These calculated values have been blurred a little, so none is exact

Within approximate HSE06, the C_Si-V_O complex in α-quartz SiO2 (remark: C_Si–v_O(+2) may not be converged; C_Si–v_O(0) may not be converged; C_Si–v_O(0) has rearranged away from the named sites) is found to have a +2/0 charge-state transition energy above the VBM of 3.24 eV.

Within approximate HSE06, Ga replacing a Si atom beside Ga in place of one Si atom in 4H-SiC (space group P63mc) is found to have a 0/-1 level relative to the VBM of 0.89 eV.

Substitutional Ge on the Ga sublattice next to Sn replacing a Ga atom in monoclinic Ga2O3 was studied in approximate HSE06, where its charge-conserving binding energy for Ge_Ga(+1) + Sn_Ga(+1) → Ge_Ga–Sn_Ga(+2) equals -0.17 eV.

Within approximate HSE06, Al occupying one Zn site as a nearest neighbour of Al on the Zn sublattice in zinc-blende ZnTe is found to have a binding energy for E_F pinned at mid-gap of -0.07 eV.

The V_Hf-V_O complex in monoclinic HfO2 was studied in approximate HSE06 (remark: v_Hf(-4) may not be converged), where its complex binding energy, v_Hf(-4) + v_O(+1) → v_Hf–v_O(-3) equals 2.11 eV.

Within approximate HSE06, Mg on Ga's site next to O on As's site in zinc-blende GaAs (space group F-43m) is found to have a neutral complex dissociation energy of 2.37 eV.

F on O moving with a neighbouring V_O, q = +3 in ZrSiO4 (space group I41/amd) (zircon-type) was studied in approximate r2SCAN (remark: The r2SCAN search in 324 sites also met a path whose top is at only about 2.3 eV), where its migration barrier (in all three dimensions) equals 3.12 eV.

Within approximate HSE06, a complex of Al in place of one C atom and As replacing a C atom in cubic diamond (C) is found to have a transition level above valence band (+1/0) of 0.7 eV.

Si on Ge's site next to Y on Ge's site in α-quartz GeO2 (space group P3121) was studied in approximate HSE06 (remark: Si_Ge–Y_Ge can rearrange into a lower defect; the host may rearrange around Si_Ge–Y_Ge(+2); Y_Ge can rearrange into a lower defect; the host may rearrange around Y_Ge(+2); a lower state of Y_Ge(+2) may be missing), where its energy gain upon Si_Ge(0) + Y_Ge(+2) → Si_Ge–Y_Ge(+2) equals -0.33 eV.

Within approximate HSE06, a nearest-neighbor pair of a Si_Ga substitution and N at an O site in crystalline InGaZnO4, with Ga and Zn ordered in rows is found to have a binding energy (attraction positive) for N_O(0) + Si_Ga(+1) → N_O–Si_Ga(+1) of 0.04 eV.

The Si-on-Hf substitution immediately neighbouring substitutional Ga on the Hf site in HfZrO4 (space group Pc) (an ordered alloy) was studied in approximate HSE06 (remark: some electrons of Ga_Hf–Si_Hf(-3) may be the host's own; some electrons of Si_Hf(-2) may be the host's own), where its binding energy (positive if they attract) (Ga_Hf(-1) + Si_Hf(-2) → Ga_Hf–Si_Hf(-3)) equals 0.43 eV.

Nb on Ti's site next to a vacancy of Ti in rutile TiO2 (space group P42/mnm) was studied in approximate HSE06 (remark: sensitive to the host's soft mode; the host may rearrange around Nb_Ti–v_Ti(+1)), where its transition level below conduction band (+1/-3) equals 2.43 eV.

Within approximate HSE06, the Zr_Al-Zr_Al pair in alpha-Al2O3 (space group R-3c) is found to have a binding energy (attraction positive) for Zr_Al(-1) + Zr_Al(0) → Zr_Al–Zr_Al(-1) of 2.66 eV.

Fe_int with charge 0 in BeO (wurtzite, unpaired electrons: 2) was studied in approximate r2SCAN, where its diffusion barrier (within the (0 0 1) plane) equals 0.44 eV.

Te on As's site next to a vacancy of Ga in CuAu-I ordered InGaAs2 (an ordered alloy) was studied in approximate HSE06 (remark: v_Ga can rearrange into a lower defect), where its binding energy evaluated at the valence band's top equals 1.06 eV.

Within approximate HSE06, a complex of a H atom at an interstitial site and a H interstitial in Cu2O (space group Pn-3m) is found to have a charge-neutral pair binding energy of 1.3 eV.

Within approximate HSE06, a complex of the Mo_In substitutional defect and Zn substituting for In at nearest-neighbour separation in bixbyite In2O3 (space group Ia-3) is found to have a neutral complex dissociation energy of 2.57 eV.

An empty P lattice site in the first coordination shell of the Zn_Ga substitutional defect in zinc-blende GaP (space group F-43m) was studied in approximate HSE06, where its transition level above valence band (0/-1) equals 1.41 eV.

The Sb_Sn-Ta_Sn pair in rutile SnO2 (space group P42/mnm) was studied in approximate HSE06, where its equilibrium binding energy at the valence band's top equals -0.26 eV.

Within approximate HSE06, a complex of a single O atom replacing N and O substituting for N at nearest-neighbour separation in hexagonal BN is found to have a complex binding energy with E_F at the valence band's top of -1.47 eV.

Within approximate HSE06, substitutional Al on the Mg site and N substituting for O side by side in MgO (space group Fm-3m) is found to have a charge-conserving binding energy for Al_Mg(+1) + N_O(+1) → Al_Mg–N_O(+2) of -0.42 eV.

Within approximate HSE06, a nearest-neighbor pair of the N vacancy and a Ge_Al substitution in wurtzite AlN (remark: Ge_Al–v_N(+4) may not be converged; at or just beyond a band edge in HSE06) is found to have a +4/+3 level relative to the VBM of -0.76 eV.

Within approximate HSE06, Zn at a site normally held by Ga immediately neighbouring substitutional F on the N site in wurtzite GaN is found to have a ε(+1/-1) referenced to the valence band edge of 2.78 eV.

Within approximate HSE06, the Ti_Hf-V_O complex in HfSiO4 (space group I41/amd) is found to have a +1/0 charge-state transition energy above the VBM of 4.28 eV.

Within approximate HSE06, the C_O-Nb_Zr complex in monoclinic ZrO2 (remark: C_O–Nb_Zr(+7) may not be converged; the host may rearrange around C_O–Nb_Zr(+5); C_O–Nb_Zr(+5) may not be converged) is found to have a transition level for +7/+5 relative to the VBM of 2.08 eV.

Within approximate HSE06, a nearest-neighbor pair of a Cr atom at an interstitial site and a Ga atom occupying a Si site in diamond cubic Si is found to have a stabilization energy of the pair in Ga_Si(-1) + Cr_i(+1) → Ga_Si–Cr_i(0) of 0.46 eV.

Within approximate HSE06, a complex of a single La atom replacing Ca and the H interstitial at nearest-neighbour separation in fluorite CaF2 (remark: La_Ca–H_i(+2) is lower with its parts further apart) is found to have a thermodynamic +2/0 level above the valence band of 4.48 eV.

Within approximate HSE06, Na occupying one Sn site next to Ga substituting for Sn in litharge-type SnO is found to have a binding energy at E_F = the valence band's top of 0.03 eV.

Within approximate HSE06, phosphorus substituting for selenium paired with a selenium vacancy in 2H-WSe2 (space group P63/mmc) (remark: at or just beyond a band edge in HSE06) is found to have a thermodynamic +1/0 level above the valence band of -0.25 eV.

Within approximate HSE06, a H_i interstitial in zinc-blende AlAs (space group F-43m) is found to have a thermodynamic charge transition level (+1/-1) from the valence band of 1.13 eV.

The 0 state of mobile interstitial He in ZnS (zinc-blende) was studied in approximate r2SCAN, where its activation energy for migration (in all three dimensions) equals 1.13 eV.